Estimates, from a fitted model

Columns: ML-estimated linear thermal expansion coefficient [ppm/K]; ML-estimated bulk modulus [gigapascals]; ML-estimated Debye temperature [kelvin]
TbZn11.7Au1.3 | 17.8 90 302
Ho₁₀RuRh₆ | 12.0 90 194
Cs₃Fe₂SbS₆ | 20.5 22 174
Ti₂AlC₀.₅O₀.₅ | 8.9 160 683
SrNi2As2O8 | 12.6 67 399
TbCoNiCr | 12.2 120 265
ZnLiF₂.₈Cr₀.₀₀₆S₀.₀₉₄ (space group Pm-3m) | 19.5 80 466
Ca6Mo5O19 | 12.9 80 418